Na2MgGeS4 (space group I-4), neutral S vacancy, S-rich
functional: ML-HSE06+D3
defect formation energy: 2.4 eV

monoclinic LiInH3 (space group No. 14), neutral indium vacancy (V_{In}), In-rich chemical potentials
functional: ML-r2SCAN
defect formation energy: 0.9 eV

cubic YNiAs (space group No. 216), neutral nickel vacancy (V_{Ni}), Ni-rich chemical potentials
functional: ML-r2SCAN
defect formation energy: 0.0 eV

Ag2Sc2Se3S (space group P21), neutral S vacancy, S-rich
functional: ML-HSE06+D3
defect formation energy: 2.8 eV

tetragonal Fe2VGe (space group No. 139), neutral iron vacancy (Vac_{Fe}), Fe-rich chemical potentials
functional: ML-r2SCAN
defect formation energy: 0.8 eV

tetragonal Cu2InBS4 (space group No. 82), neutral sulfur vacancy (V_{S}), S-rich chemical potentials
functional: ML-r2SCAN
defect formation energy: 2.2 eV

ZnW6O12 (space group R-3), neutral W vacancy, W-rich
functional: ML-r2SCAN
defect formation energy: 4.0 eV

trigonal Sr2Bi2Se5 (space group No. 164), neutral selenium vacancy (V_{Se}), Se-rich chemical potentials
functional: ML-r2SCAN+rVV10
defect formation energy: 2.3 eV

orthorhombic Ca2ZnTiO5 (space group No. 62), neutral oxygen vacancy (V_{O}), O-rich chemical potentials
functional: ML-r2SCAN
defect formation energy: 4.8 eV

tetragonal Sr4Ga2N (space group No. 141), neutral gallium vacancy (V_{Ga}), Ga-rich chemical potentials
functional: ML-r2SCAN
defect formation energy: 1.6 eV

trigonal Sc2B3O4 (space group No. 164), neutral oxygen vacancy (V_{O}), O-rich chemical potentials
functional: ML-r2SCAN
defect formation energy: 6.1 eV

orthorhombic ZnHg2Ge3Sb6 (space group No. 61), neutral zinc vacancy (V_{Zn}), Zn-rich chemical potentials
functional: ML-r2SCAN
defect formation energy: 1.1 eV

orthorhombic SmRbTe2 (space group No. 62), neutral tellurium vacancy (V_{Te}), Te-rich chemical potentials
functional: ML-r2SCAN+rVV10
defect formation energy: 4.1 eV

monoclinic LuAgSi2Se6 (space group No. 15), neutral selenium vacancy (V_{Se}), Se-rich chemical potentials
functional: ML-HSE06
defect formation energy: 2.0 eV

orthorhombic LaNiCd2 (space group No. 63), neutral lanthanum vacancy (V_{La}), La-rich chemical potentials
functional: ML-r2SCAN
defect formation energy: 3.0 eV

monoclinic LaP5O14 (space group No. 14), neutral lanthanum vacancy (V_{La}), La-rich chemical potentials
functional: ML-r2SCAN
defect formation energy: 16.5 eV

hexagonal La4PoAu12S (space group No. 194), neutral polonium vacancy (V_{Po}), Po-rich chemical potentials
functional: ML-r2SCAN
defect formation energy: 1.6 eV

monoclinic SrMg2Si2O7 (space group No. 15), neutral oxygen vacancy (V_{O}), O-rich chemical potentials
functional: ML-r2SCAN
defect formation energy: 5.8 eV

tetragonal AuCd2GaTe4 (space group No. 82), neutral gold vacancy (V_{Au}), Au-rich chemical potentials
functional: ML-r2SCAN+rVV10
defect formation energy: 0.2 eV

tetragonal BaNd2Sr2N7 (space group No. 139), neutral strontium vacancy (V_{Sr}), Sr-rich chemical potentials
functional: ML-r2SCAN+U
defect formation energy: 3.4 eV

monoclinic Sr2BiSbO6 (space group No. 14), neutral strontium vacancy (V_{Sr}), Sr-rich chemical potentials
functional: ML-r2SCAN
defect formation energy: 7.8 eV

orthorhombic Hf3Pt3In2Sb (space group No. 44), neutral indium vacancy (V_{In}), In-rich chemical potentials
functional: ML-PBEsol
defect formation energy: 3.1 eV

monoclinic La2GeS5 (space group No. 14), neutral sulfur vacancy (V_{S}), S-rich chemical potentials
functional: ML-r2SCAN
defect formation energy: 1.4 eV

Ba2Si2Te (space group Fd-3m), neutral Ba vacancy, Ba-rich
functional: ML-r2SCAN+rVV10
defect formation energy: 4.0 eV

trigonal Ba5Al5As7P2 (space group No. 157), neutral arsenic vacancy (V_{As}), As-rich chemical potentials
functional: ML-r2SCAN+rVV10
defect formation energy: 2.3 eV

monoclinic Li2RuNbO6 (space group No. 13), neutral niobium vacancy (V_{Nb}), Nb-rich chemical potentials
functional: ML-r2SCAN
defect formation energy: 12.6 eV

tetragonal NaHg6Zn (space group No. 121), neutral sodium vacancy (V_{Na}), Na-rich chemical potentials
functional: ML-r2SCAN
defect formation energy: 1.1 eV

Cr3Ge2Pd4 (space group P4/mmm), neutral Pd vacancy, Pd-rich
functional: ML-r2SCAN
defect formation energy: 1.1 eV

HfIrSn (space group F-43m), neutral Sn vacancy, Sn-rich
functional: ML-r2SCAN
defect formation energy: 3.3 eV

Pu2C3-type La2C3, neutral lanthanum vacancy (V_{La}), La-rich chemical potentials
functional: ML-r2SCAN
defect formation energy: 2.5 eV

trigonal Mg2Ca2Ta2O9 (space group No. 165), neutral oxygen vacancy (V_{O}), O-rich chemical potentials
functional: ML-r2SCAN
defect formation energy: 6.6 eV

cubic SrTe (space group No. 225), neutral strontium vacancy (V_{Sr}), Sr-rich chemical potentials
functional: ML-r2SCAN
defect formation energy: 6.5 eV